Crystal; Method; Energy per unit area to separate the interface into unrelaxed slabs [J m-2]
Ti(10-10)/1L h-BN junction; ML-r²SCAN+rVV10; 1.61